# Machine-learning estimates for materials that may not exist

Calculations on the (100) surface of LiCaAsS4 in I-4 with ML-r2SCAN+rVV10 yield a VBM depth below vacuum of 6.50 eV. Calculations on amorphous Si0.7La0.3O1.85 on Si with ML-r2SCAN with hybrid band edges, after melting in r2SCAN (remark: this method failed a lab check) yield a conduction band offset (Si0.7La0.3O1.85 relative to Si) of 2.52 eV. With ML-r2SCAN+U, we obtain for Fr2NaCeF6 in Fm-3m an elastic shear modulus of 18.5 GPa. Calculations on Cs12Li8Te5I10 in I4/mmm with ML-HSE06 yield an estimated VBM–CBM gap of 2.86 eV. With ML-HSE06 on a learned potential's paths, we obtain for Lu migration by the vacancy mechanism in Lu6Ti2MnO15 in P21 (charge: 3, path: the easiest) a migration energy of 2.59 eV. Calculations on Pd(111) on SiC(110) (zinc blende structure) with ML-r2SCAN+rVV10 with HSE06 band edges yield a barrier height Φ_Bn of 0.89 eV. With ML-G0W0 with spin-orbit coupling, we obtain for Gd3BeIn5Te9Se in Pnnm an estimated VBM–CBM gap of 1.01 eV. With ML-r2SCAN, we obtain for the (100) surface of Lu2Nb4Al2Cu6O in P4/mbm a workfunction of 3.97 eV. Calculations on the BiGa/silica interface with ML-r2SCAN (remark: a learned potential made the glass; this method failed a lab check) yield an effective work function (EWF) of 4.08 eV. With ML-HSE06, we obtain for Se0.5Ga0.3Si0.16Ge0.04 glass (remark: a learned potential made the glass) an estimated band gap (tail states excluded) of 2.32 eV. With ML-HSE06 with spin–orbit coupling, we obtain for the indium arsenide/MgS0.8125Te0.1875 interface (substrate: InP(110)) (remark: this method failed a lab check) a valence band offset ΔE_v (positive if lower in MgS0.8125Te0.1875) of 1.54 eV. Calculations on 1L-ZrS3 supported on aluminum(111) with ML-r2SCAN+rVV10 yield an unrelaxed work of separation W_sep of 0.42 J/m².